A fitted model's guesses for materials that may not exist (not calculations).

| Formula | Symmetry | Functional | Predicted band gap [eV] |
|---|---|---|---|
| Sr5Ir3S12 | P-62m | ML-HSE | 0.00 |
| As3 O6 Sc1 | P2_1, #4 | ML-HSE | 4.37 |
| Cd1 H2 S3 Sr3 | P3, #143 | ML-DD-r²SCANH with spin-orbit coupling | 4.43 |
| Lu16 Nb1 O48 Sb15 | P1, #1 | ML-HSE | 1.63 |
| Ni1 O9 P2 W1 | Pnma, #62 | ML-HSE | 3.31 |
| Ba3HfZr5N10 | Pbca | ML-HSE | 1.87 |
| Cr1 Ga15 O32 Si8 | P1, #1 | ML-HSE | 2.46 |
| Cu4 Ru1 Te2 V2 | P3m1, #156 | ML-HSE | 0.00 |